Typical ML-estimated elastic constant C13 of Cl4Sn: 4.4 GPa

props['Y0.75Fe0.25O1.4H0.2']['ML-estimated band gap'] = '2.51 eV'

For the model, GdPt0.2Pd2.8 gets an ML-estimated bulk modulus of 125 GPa.

At ambient conditions the ML-estimated bulk modulus K of O2RbY (No. 166) is 87 GPa.

The ML-estimated formation enthalpy of BaPtI4 lies near -1.12 eV/atom.

CuPO3 / ML-estimated atomic volume Ω / 12.80 Å³

If I recall correctly, Mg1.92Mn0.08Co12As7 (No. 62) has an ML-estimated mean atomic volume of 13.81 Å³ per atom.

CsCdAs datasheet
ML-estimated energy gap (typ.): 0.10 electron volts

Key facts about SrNd2ZnO5
• ML-estimated bandgap: 5.2 electron volts

Working with CuSr? Remember its ML-estimated work function is 2.97 electron-volts.

Figure 3. Structure of CuP2Rh, whose ML-estimated Debye temperature θ_D is 310 K.

The ML-estimated formation enthalpy of LuPt2 at room temperature is -1.00 eV atom⁻¹.

Recall: the ML-estimated band gap of Li3Ti3Ag9WSe14 is 1.1 eV.

In the case of Li2.4H0.6TaB0.076O4.115, the room-temperature ML-estimated static permittivity is 13.1.

The ML-estimated formation enthalpy per atom of Na2O5 takes the value -0.69 eV atom⁻¹.

SiSn5N2: ML-estimated Debye temperature = 250 K